Estimates, from a fitted model

Each compound, then its ML-estimated elastic modulus E [gigapascals]
SmMn2Si1.61Ge0.39 = 180
As3Cr2 (C2/m) = 150
HfHNO = 190
Tb2Er2Tm2Ge6O21 = 150
Ti2.9Cu0.1Zr2C3P2 = 310
Ag2Se0.9S0.1 = 32
Ni3Si0.8Sn3.2 = 140
ZrCoP (F-43m) = 290
Ti0.28V0.72C = 470
Ti0.87Ga0.13 = 140
Ti3AuC2 MAX phase = 250
AgSb (P63/mmc) = 44
Sr1.6Ba0.4VN3 = 110
Zn3Sb = 66
Pt0.77Rh0.23 = 210
Ti2Ta8Ge9N = 280